Machine-learning estimates for materials that may not exist (not calculations)

formula & space group & system & functional & remark & (1+/0) thermodynamic transition level above the valence band edge [eV] \\
\hline
monoclinic K$_5$Y$_2$Si$_4$O$_{13}$F & P2$_1$/m, #11 & S-for-F substitution & ML-HSE06 & further charges may be stable & 0.6 \\
MgO2 & P21/c & F on O's site & ML-DD-RSH-CAM & further charges may be stable & 2.5 \\
orthorhombic BeSiAs$_2$ & Pmc2$_1$, #26 & Cu-for-Be substitution & ML-r2SCAN+rVV10 with HSE06 band edges & further charges may be stable & 0.0 \\
orthorhombic calcium titanium oxide & Pnma, #62 & vacant O site & ML-DD-RSH-CAM & further charges may be stable & 4.8 \\
HfH2S & R3m & S vacancy & ML-DD-RSH-CAM & further charges may be stable & 0.8 \\
tetragonal ordered Mg$_{0.2}$Cd$_{0.8}$S & I-4, #82 & Tb-for-Cd substitution & ML-r2SCAN+rVV10 with HSE06 band edges & further charges may be stable; 4f levels left out & 2.5 \\
C6H5K2NaO7 & P-1 & F on O's site & ML-r2SCAN+rVV10 with HSE06 band edges & further charges may be stable & 3.1 \\
tetragonal Zn$_2$InPN$_4$ & I-4, #82 & In antisite on the Zn site & ML-DD-RSH-CAM & further charges may be stable & 3.2 \\
half-Heusler DyPtSb & - & Mn-for-Sb substitution & ML-HSE06 & further charges may be stable; 4f levels left out & 0.0 \\
rhombohedral Lu$_6$WO$_{12}$ & R-3, #148 & H at an interstitial site & ML-HSE06 & further charges may be stable & 3.4 \\
tetragonal KBaPaO$_4$ & I4mm, #107 & H at an interstitial site & ML-DD-RSH-CAM & further charges may be stable & 4.6 \\
orthorhombic sodium metasilicate & Cmc2$_1$, #36 & Mn-for-Na substitution & ML-DD-RSH-CAM & further charges may be stable & 7.1 \\
trigonal palladium thiophosphate & P-3m1, #164 & As-for-S substitution & ML-HSE06 & further charges may be stable & 0.6 \\
Be3TeS2 & P-3m1 & interstitial Be & ML-r2SCAN with HSE06 band edges & further charges may be stable & 1.8 \\
rhombohedral ordered CaSe$_{0.75}$S$_{0.25}$ & R3m, #160 & S antisite on the Ca site & ML-r2SCAN+rVV10 with HSE06 band edges & further charges may be stable & 0.9 \\
Ca6Zn3As4P2 & Cm & Ca on Zn's site & ML-r2SCAN with HSE06 band edges & further charges may be stable & 0.0 \\
cubic Fe$_4$Ge$_3$O$_{12}$ & I-43d, #220 & Ge antisite on the Fe site & ML-r2SCAN with HSE06 band edges & further charges may be stable & 3.2 \\
orthorhombic ordered Hg$_{0.5}$Mg$_{0.5}$F$_2$ & Cmc2$_1$, #36 & vacant F site & ML-DD-RSH-CAM & further charges may be stable & 6.0 \\
cubic germanium & Fd-3m, #227 & H at an interstitial site & ML-HSE06 & further charges may be stable & 0.6 \\
ZrNI & Pmmn & N vacancy & ML-HSE06 & further charges may be stable & 1.9 \\
tetragonal tin tetrafluoride & I4/mmm, #139 & Ca-for-Sn substitution & ML-DD-RSH-CAM & further charges may be stable & 2.6 \\
tetragonal scandium vanadate & I4$_1$/amd, #141 & Mo-for-vanadium substitution & ML-DD-RSH-CAM & further charges may be stable & 4.3 \\
In2Th2O7 & C2/m & interstitial H & ML-HSE06 & further charges may be stable & 3.8 \\
monoclinic Al$_2$Ge$_2$O$_7$ & C2/c, #15 & Sb-for-Ge substitution & ML-HSE06 & further charges may be stable & 3.8 \\
monoclinic Be$_2$Al$_2$O$_5$ & Cm, #8 & Be antisite on the Al site & ML-r2SCAN with HSE06 band edges & further charges may be stable & 0.8 \\
trigonal Sr$_3$Al$_3$Ge$_2$SbO$_{14}$ & P321, #150 & N-for-O substitution & ML-r2SCAN with HSE06 band edges & further charges may be stable & 1.3 \\
hexagonal gallium(III) phosphide & P6$_3$mc, #186 & Sn-for-P substitution & ML-HSE06 & further charges may be stable & 0.2 \\
monoclinic BiMgVO$_5$ & P2$_1$/c, #14 & Mo-for-vanadium substitution & ML-HSE06 & further charges may be stable & 3.3 \\
HgCdTeSe & R3m & interstitial H & ML-HSE06 & further charges may be stable & 0.4 \\
rhombohedral CsCeSiS$_4$ & R-3c, #167 & vanadium-for-Cs substitution & ML-HSE06 & further charges may be stable & 1.8 \\
orthorhombic RaAu$_2$SnS$_4$ & Pban, #50 & interstitial Au & ML-HSE06 & further charges may be stable & 1.7 \\
tetragonal MnAlSi & I4mm, #107 & H at an interstitial site & ML-r2SCAN with HSE06 band edges & further charges may be stable & 1.5 \\